Properties predicted by machine learning for materials that may not exist.

Q: What does ML-r2SCAN+rVV10 give for C16H12O10 (F222)?
A: The effective mass of holes is 6 mₑ.

Task: estimate the ML-r2SCAN+rVV10 result for Li2Al3In5Te2Se11 (Cmc21).
Answer: effective mass of holes 1.8 mₑ

Q: What does ML-r2SCAN+rVV10 give for Ba₃GeSe₅ (I4̄)?
A: The effective mass of holes is 1.1 mₑ.

Task: estimate the ML-r2SCAN result for NaAgReCl₆ (Immm).
Answer: effective mass of holes 2.5 mₑ